Estimates for ideal, clean interfaces

## P63/mmc MoTe2(0001) on I41/amd GdVO4(100)
surrogate r²SCAN+rVV10 results
work of separation: 0.33 J/m²

## film of In(101) on BaMg2P2(0001)
surrogate r²SCAN+rVV10 results
remark: this method failed a lab check: work of separation
work of separation: 0.79 J/m²

## Pa-3 PtP2(100) on Pm-3m KTaO3(100)
surrogate r²SCAN+rVV10 results
work of separation: 0.49 J/m²

## film of Mo3Si(100) on PdHg(101)
surrogate r²SCAN+rVV10 results
work of separation: 2.81 J/m²